Surrogate-model predictions

[estimated r2SCAN+rVV10] PdCoO₂(011̄2) (R3̄m)/Rh(110) (Fm3̄m): W_sep = 2.68 J/m²